Machine-learning estimates, not calculations

V(110)/FeSi-structured CoSi(110) stack by ML-r2SCAN+rVV10 (remark: this method has passed no lab check, and failed one on pairs that react) → work of separation 4.4 J m⁻²
rhombohedral B13C2(01-15) on tetragonal ThOTe(001) by ML-r2SCAN+rVV10 (remark: this method failed a lab check: work of separation) → work of separation 1 J m⁻²
trigonal TiSe2(0001) on cubic Ni(100) by ML-r2SCAN+rVV10 → work of separation 1.8 J m⁻²
tetragonal Y2BiO2(101) on hexagonal Tm(0001) by ML-r2SCAN+rVV10 → work of separation 2.3 J m⁻²
hexagonal TaSi2(10-10) on tetragonal SnO2(110) by ML-r2SCAN+rVV10 (remark: this method failed a lab check: work of separation) → work of separation 2.5 J m⁻²
tetragonal Nb4O5(101) on orthorhombic CuTe(001) by ML-r2SCAN+rVV10 → work of separation 1.3 J m⁻²
orthorhombic NiSb2(010) on tetragonal TaO2(100) by ML-r2SCAN+rVV10 → work of separation 0.9 J m⁻²
tetragonal TaAs(001) on cubic Nb3Sn(110) by ML-r2SCAN+rVV10 → work of separation 4.7 J m⁻²
cubic Rh(100) on cubic MgAu(111) by ML-r2SCAN+rVV10 → work of separation 3.2 J m⁻²
cubic Pd3Sn(111) on hexagonal NbB2(0001) by ML-r2SCAN+rVV10 → work of separation 4.2 J m⁻²
Fd-3m HfMo2(100) on Pm-3m HoTl(100) by ML-r2SCAN+rVV10 → work of separation 4 J m⁻²
Fm-3m Ni(100) on P3221 SiO2(01-11) by ML-r2SCAN+rVV10 (remark: this method failed a lab check: work of separation) → work of separation 2 J m⁻²
tetragonal Nb5Si3(101) on rhombohedral IrF3(01-12) by ML-r2SCAN+rVV10 (remark: this method failed a lab check: work of separation) → work of separation 3.4 J m⁻²
P6/mmm LaZn5(10-10) on I4/mcm TiSb2(101) by ML-r2SCAN+rVV10 → work of separation 2.1 J m⁻²
hexagonal Tc(10-10) on hexagonal Ti2InN(0001) by ML-r2SCAN+rVV10 → work of separation 5.2 J m⁻²
cubic SrMg(110) on trigonal B2O3(01-11) by ML-r2SCAN+rVV10 (remark: this method failed a lab check: work of separation) → work of separation 0.7 J m⁻²
hexagonal LiPd(10-10) on trigonal CaCd2P2(10-11) by ML-r2SCAN+rVV10 (remark: this method failed a lab check: work of separation) → work of separation 1.9 J m⁻²
cubic LiTl(110) on rhombohedral KDyS2(10-14) by ML-r2SCAN+rVV10 (remark: this method failed a lab check: work of separation) → work of separation 0.7 J m⁻²
tetragonal NbRu(111) on cubic NaBr(100) by ML-r2SCAN+rVV10 (remark: this method failed a lab check: work of separation) → work of separation 0.9 J m⁻²
orthorhombic HfSi(001) on cubic Yb(110) by ML-r2SCAN+rVV10 → work of separation 2.1 J m⁻²
R-3m Bi(01-15) on Cmcm BaZnOS(001) by ML-r2SCAN+rVV10 (remark: this method failed a lab check: work of separation) → work of separation 0.4 J m⁻²
W(110) on MoO3(100) (molybdite structure) by ML-r2SCAN+rVV10 (remark: this method failed a lab check: a work of adhesion's change between two substrates) → work of separation 2 J m⁻²
tetragonal Nb5Si3(100) on orthorhombic CuTe(001) by ML-r2SCAN+rVV10 → work of separation 1.9 J m⁻²
AgMg(110)/TaN-terminated ε-Fe2N-structured Ta2N(11−21) stack by ML-r2SCAN+rVV10 (remark: this method has passed no lab check, and failed one on pairs that react) → work of separation 2.3 J m⁻²
orthorhombic FeB(210) on hexagonal VB2(10-11) by ML-r2SCAN+rVV10 → work of separation 3.5 J m⁻²
cubic Fe(110) on tetragonal W5Si3(100) by ML-r2SCAN+rVV10 → work of separation 3.1 J m⁻²
cubic Fe(110) on cubic TmMg(100) by ML-r2SCAN+rVV10 → work of separation 3.2 J m⁻²
orthorhombic RuSb2(101) on cubic PbS(100) by ML-r2SCAN+rVV10 → work of separation 0.9 J m⁻²
Mg(0001) on B-ended Ta2B(001) (CuAl2 structure) by ML-r2SCAN+rVV10 (remark: this method has passed no lab check, and failed one on pairs that react) → work of separation 2.4 J m⁻²
trigonal AlPO4(10-10) on rhombohedral Ga2O3(01-12) by ML-r2SCAN+rVV10 → work of separation 1.1 J m⁻²
cubic Ag(111) on cubic Si(100) by ML-r2SCAN+rVV10 (remark: this method failed a lab check: work of separation) → work of separation 2 J m⁻²
cubic V3Si(100) on cubic RbH(100) by ML-r2SCAN+rVV10 (remark: this method failed a lab check: work of separation) → work of separation 1 J m⁻²